{"formula": "2L-ZrSiS", "xc": "ML-r²SCAN+rVV10", "remark": "this method failed a lab check", "energy per unit area required to separate the layers [J/m^2]": 0.441}
{"formula": "2L-PdPTe", "xc": "ML-r²SCAN+rVV10", "remark": "this method failed a lab check", "energy per unit area required to separate the layers [J/m^2]": 0.450}
{"formula": "bilayer TaRhS4", "xc": "ML-r²SCAN+rVV10", "remark": "this method failed a lab check", "energy per unit area required to separate the layers [J/m^2]": 0.332}
{"formula": "bilayer Ni2SbSe2", "xc": "ML-r²SCAN+rVV10", "remark": "this method failed a lab check", "energy per unit area required to separate the layers [J/m^2]": 0.492}
{"formula": "2L-NbCoTe4", "xc": "ML-r²SCAN+rVV10", "remark": "this method failed a lab check", "energy per unit area required to separate the layers [J/m^2]": 0.365}
{"formula": "bilayer CuTe", "xc": "ML-r²SCAN+rVV10", "remark": "this method failed a lab check", "energy per unit area required to separate the layers [J/m^2]": 0.344}
{"formula": "2L-LiVCl6", "xc": "ML-r²SCAN+rVV10", "remark": "this method failed a lab check", "energy per unit area required to separate the layers [J/m^2]": 0.236}
{"formula": "bilayer SeAs", "xc": "ML-r²SCAN+rVV10", "remark": "this method failed a lab check", "energy per unit area required to separate the layers [J/m^2]": 0.299}